Within ML-r2SCAN with HSE06 band edges, the point defect Nb_Hf in Ca2TiHfSi2O10 [P-1, no. 2] (remark: further charges may be stable) is found to have a (+/0) defect level above the top of the valence band of 3.94 eV.

The point defect F_O in Ca3ZrPb2O9 [P2_1/c, no. 14] was studied in ML-r2SCAN with HSE06 band edges (remark: further charges may be stable), where its (+/0) defect level above the top of the valence band equals 2.88 eV.